# ML estimates for known or invented materials

When a (100) slab of Sn2AlCu (#44) is calculated with ML-r2SCAN+rVV10, the work function is 4.40 eV.
When Mg and Al on each other's sites in CaMg14Al (Amm2) (charge: 0) is calculated with ML-DFT-r2SCAN, the E_f (close antisite pair) is 0.04 eV.
When amorphous 68ZrO2-24SiO2-8HfO2 (mol%) is calculated with ML-r2SCAN+rVV10 (remark: a learned potential made the glass), the mass per unit volume is 5.05 g/cm3.
When a (0001) slab of Nd2TeSe2 (#164) (from the bulk band edges) is calculated with ML-DFT-HSE06 (remark: 4f levels left out), the ionization energy is 6.15 eV.